ScPt2 (space group Fd-3m) / ML-r2SCAN, quasi-harmonic to first order / mean linear thermal expansion coefficient at room temperature from r2SCAN 10 ppm/°C
ErSi2 (space group P6/mmm) / ML-r²SCAN / average linear thermal expansion coefficient at room temperature 19 ppm/°C
triclinic O5Sn3Te (space group P-1, triclinic) / ML-r²SCAN / average linear thermal expansion coefficient at room temperature 8 ppm/°C
Th4NpP2Ir2S12 (space group P1) / ML-r2SCAN+rVV10 / average linear thermal expansion coefficient at room temperature 9 ppm/°C
Hg3SeS2 (space group Cc) / ML-r²SCAN / average linear thermal expansion coefficient at room temperature 5 ppm/°C
Mo3Se3S2O3 (space group R3m) / ML-r2SCAN+rVV10 / average linear thermal expansion coefficient at room temperature 7 ppm/°C
CaSc2O4 (space group Pnma) / ML-r²SCAN / average linear thermal expansion coefficient at room temperature 10 ppm/°C
TaSn2 (space group P6222) / ML-r2SCAN, quasi-harmonic to first order / mean linear thermal expansion coefficient at room temperature from r2SCAN 10 ppm/°C
hexagonal niobium tin nitride (Nb2SnN) (space group P63/mmc, hexagonal) / ML-r²SCAN / average linear thermal expansion coefficient at room temperature 9 ppm/°C
Sc3Se4 (space group I-43d) / ML-r2SCAN, quasi-harmonic to first order / mean linear thermal expansion coefficient at room temperature from r2SCAN 18 ppm/°C
trigonal Gd-Y-Ti compound Gd6YTi2 (space group P-3m1, trigonal) / ML-r²SCAN / average linear thermal expansion coefficient at room temperature 11 ppm/°C
Y15TmZnO25 (space group P-1) / ML-r2SCAN+U / average linear thermal expansion coefficient at room temperature 7 ppm/°C
BeS (space group F-43m) / ML-r²SCAN / average linear thermal expansion coefficient at room temperature 7 ppm/°C
orthorhombic Y-Co-Ni compound Y2CoNi (space group Amm2, orthorhombic) / ML-r2SCAN, quasi-harmonic to first order / mean linear thermal expansion coefficient at room temperature from r2SCAN 11 ppm/°C
GdPaO4 (space group I41/amd) / ML-r2SCAN, quasi-harmonic to first order / mean linear thermal expansion coefficient at room temperature from r2SCAN 9 ppm/°C
monoclinic Ho-Ti-Mn-Al compound Ho6Ti7Mn23Al7 (space group C2/m, monoclinic) / ML-r²SCAN / average linear thermal expansion coefficient at room temperature 12 ppm/°C
Sm2TlH2 (space group P21/c) / ML-r2SCAN, quasi-harmonic to first order / mean linear thermal expansion coefficient at room temperature from r2SCAN 13 ppm/°C
Mg2Be (space group I4/mmm) / ML-r²SCAN / average linear thermal expansion coefficient at room temperature 19 ppm/°C
orthorhombic Mg-Ni-Ga compound Mg6Ni16Ga7 (space group Pmn21, orthorhombic) / ML-r2SCAN, quasi-harmonic to first order / mean linear thermal expansion coefficient at room temperature from r2SCAN 13 ppm/°C
hexagonal Ag3AlAu6O18Sc8 (space group P61, hexagonal) / ML-r2SCAN, quasi-harmonic to first order / mean linear thermal expansion coefficient at room temperature from r2SCAN 5 ppm/°C
rhombohedral Co-Mg-Ir compound Co4MgIr (space group R-3m, rhombohedral) / ML-r2SCAN, quasi-harmonic to first order / mean linear thermal expansion coefficient at room temperature from r2SCAN 11 ppm/°C
orthorhombic zirconium iron arsenide (ZrFeAs) (space group Pnma, orthorhombic) / ML-r2SCAN, quasi-harmonic to first order / mean linear thermal expansion coefficient at room temperature from r2SCAN 10 ppm/°C
triclinic CsF8Ga4H3O4 (space group P1, triclinic) / ML-r²SCAN / average linear thermal expansion coefficient at room temperature 16 ppm/°C
trigonal Bi7CS2Se8 (space group P-3m1, trigonal) / ML-r2SCAN+rVV10 / average linear thermal expansion coefficient at room temperature 16 ppm/°C
MgTa2O4 (space group I41/a) / ML-r2SCAN+U / average linear thermal expansion coefficient at room temperature 4 ppm/°C
tetragonal Co-Zr-Ga compound Co2ZrGa (space group I4/mmm, tetragonal) / ML-r2SCAN, quasi-harmonic to first order / mean linear thermal expansion coefficient at room temperature from r2SCAN 10 ppm/°C
hexagonal calcium copper silicide (CaCu2Si) (space group P63/mmc, hexagonal) / ML-r2SCAN, quasi-harmonic to first order / mean linear thermal expansion coefficient at room temperature from r2SCAN 15 ppm/°C
triclinic Ag4Nb2PbSb (space group P1, triclinic) / ML-r2SCAN, quasi-harmonic to first order / mean linear thermal expansion coefficient at room temperature from r2SCAN 15 ppm/°C
rhombohedral Br3Li9N2 (space group R-3c, rhombohedral) / ML-r²SCAN / average linear thermal expansion coefficient at room temperature 28 ppm/°C
rhombohedral La-Mg-Pd-Cu compound LaMgPdCu (space group R3m, rhombohedral) / ML-r2SCAN, quasi-harmonic to first order / mean linear thermal expansion coefficient at room temperature from r2SCAN 14 ppm/°C
orthorhombic titanium tantalum nitride (TiTa2N4) (space group Cmcm, orthorhombic) / ML-r2SCAN, quasi-harmonic to first order / mean linear thermal expansion coefficient at room temperature from r2SCAN 7 ppm/°C
orthorhombic yttrium cobalt germanide (Y4CoGe8) (space group Pmm2, orthorhombic) / ML-r²SCAN / average linear thermal expansion coefficient at room temperature 13 ppm/°C